crystal	symmetry	theory	remark	estimated bandgap energy [eV]
triclinic C10H10N2O	P-1	ML-HSE06	-	3.67
rhombohedral ZnSn(BO3)2	R-3	ML-HSE06	-	5.25
Sc6GeC2Se3	C2/m	ML-HSE06	-	0.00
orthorhombic MgGe2Se5	P2221	ML-G0W0 with spin-orbit coupling	-	2.57
Rb2SrCaCl6	Pc	ML-HSE06	-	6.70
rhombohedral SbInTe2	R-3m	ML-HSE06	-	0.00
monoclinic CuHg2BiS4	Cm	ML-HSE06	-	0.83
monoclinic Sr2CuSb2	C2/m	ML-HSE06	-	0.00
Mg2ZrTa2S9	R-3c	ML-HSE06	-	1.46
trigonal CsTiWO4(AsO4)	P3	ML-DD-r2SCANH with spin-orbit coupling	-	6.45
rhombohedral MgIn4Se8	R-3m	ML-HSE06	-	0.00
orthorhombic TaO2(NbO3)	Immm	ML-HSE06	-	3.52
Cs2YCuCl6	Fm-3m	ML-HSE06	-	4.55
trigonal SrCa6Ta2GeO14	P-31m	ML-HSE06	-	5.21
Er2CoAs2	C2/m	ML-HSE06	4f levels left out	0.00
rhombohedral ScInGa2O6	R3	ML-DD-RSH-CAM with spin-orbit coupling	-	5.75
tetragonal Ra3Er2O5Cl2	I4/mmm	ML-HSE06	4f levels left out	5.13
rhombohedral ordered MgTe0.2Se0.8	R-3m	ML-HSE06	-	1.02
cubic ScNbRu2	Fm-3m	ML-HSE06	-	0.00
C6H14P8NiO2	P21/c	ML-HSE06	-	3.25
trigonal Li6HfZr2As6	P321	ML-HSE06	-	0.17
trigonal MnCr2VTe6	P-31c	ML-HSE06	-	0.00
orthorhombic Sr5TaN5	Pbcm	ML-HSE06	-	2.16
trigonal LiTaI6	P-31m	ML-HSE06	-	1.35